These calculated values have been blurred a little, so none is exact.

For the conduction-band offset (GaS minus ZrSSe) for GaS on ZrSSe, the approximate r2SCAN+rVV10 with HSE06 band edges value is about 1.83 eV.
With exchange and correlation described by approximate hybrid DFT (HSE06), the (1+/1-) transition level above the valence band for Zr replacing Ga complexed with the O self-interstitial (Zr_Ga–O_i) in beta-gallium oxide is about 2.32 eV.
The approximate DFT (r2SCAN) result for the segregation energy at the most favorable site of the Ru(Br) alloy at 500 K is -1.97 eV.
At the approximate hybrid DFT (HSE06) level, the metastable (3+/2+) triple donor level above the valence band for F replacing O complexed with an O monovacancy (FO–VO) in disilicon dinitride oxide (Cmc2_1) is 1.68 eV.
If you need the valence-band offset (Ba0.5Sr0.5Hf0.75Sn0.25O3 minus Sr0.5Pb0.5SnO3) for the Ba0.5Sr0.5Hf0.75Sn0.25O3/Sr0.5Pb0.5SnO3 interface on Ba0.5Sr0.5Hf0.75Sn0.25O3(001), approximate dielectric-dependent hybrid + SOC gives about -0.62 eV.
The approximate DFT (r2SCAN) result for the complex binding energy for F_C[1+] + V_C[1-] -> (F_C-V_C)[0] (energy released on pairing) of F replacing C complexed with a C monovacancy (FC–VC) in 4H-silicon carbide (P6_3mc) is about 2.6 eV.
The complex binding energy for Si_Ga[1+] + H_i[1-] -> (Si_Ga-H_i)[0] (energy released on pairing) for Si replacing Ga complexed with the H interstitial (Si_Ga–H_i) in cubic gallium phosphide, according to approximate DFT (r2SCAN), is about 0.8 eV.
Evaluating the Gibbs free energy of grain boundary segregation for the Pt(Ca) alloy at 850 K with approximate DFT (r2SCAN) gives about -0.79 eV.
The approximate hybrid DFT (HSE06) data give the complex binding energy for neutral defects (energy released on pairing) for Ge on Si's site next to Zn on Si's site in diamond cubic Si (Fd-3m) as about 0.21 eV.
For Mg replacing Si complexed with O replacing N (MgSi–ON) in beta-silicon nitride, the (1+/0) donor level above the valence band expected from approximate PBE0 is 0.88 eV.
If approximate DFT (r2SCAN) is used for the interface of Si0.5Ge0.5 on Si(111) (remark: the alloy is an ordered stand-in), the resulting conduction-band offset (Si0.5Ge0.5 minus Si) is 0.1 eV.
For reference, the approximate HSE06 (Ansatz, on a learned potential's structure, coarse mesh) grain boundary segregation energy per defect for a (11-21) ruthenium grain boundary decorated with S interstitials in voids 1 and 2 and S substitutions on both the dilated and compressed lattice sites is -2.4 eV.
